crystal  symmetry  theory  electronic permittivity
CaLa₂Ti₂Fe₂NiO₁₂  P1̄, #2  ML-HSE06  5.25